Estimated by a model fitted to DFT

{"compound": "β-gallium sesquioxide", "space_group": "C2/m", "system": "diffusion of interstitial W, q = +4", "method": "ML-predicted HSE06", "migration barrier [eV]": 1.45}
{"compound": "zinc-blende indium monophosphide", "space_group": "F-43m", "system": "diffusion of interstitial Cl, q = +3", "method": "ML-estimated HSE06", "migration barrier [eV]": 1.61}
{"compound": "HfO2", "space_group": "Pca21", "system": "P migration by the interstitial mechanism, polar orthorhombic, charge +3", "method": "ML-predicted HSE06", "migration barrier [eV]": 1.55}
{"compound": "3C-carborundum", "space_group": "F-43m", "system": "diffusion of the Na_C-V_C complex, q = -1", "method": "surrogate r²SCAN", "migration barrier [eV]": 5.14}
{"compound": "diamond-cubic carbon", "space_group": "Fd-3m", "system": "diffusion of interstitial Hf, q = +2", "method": "estimated HSE06", "migration barrier [eV]": 2.98}
{"compound": "wurtzite gallium mononitride", "space_group": "P6_3mc", "system": "diffusion of interstitial Cr, q = +2", "method": "ML-predicted r²SCAN", "migration barrier [eV]": 1.46}
{"compound": "tetragonal zirconium(IV) oxide", "space_group": "P4_2/nmc", "system": "diffusion of interstitial S, q = -2", "method": "ML-HSE06", "migration barrier [eV]": 1.16}
{"compound": "β-trisilicon tetranitride", "space_group": "P6_3/m", "system": "diffusion of interstitial vanadium, q = +3", "method": "ML-HSE06", "migration barrier [eV]": 0.76}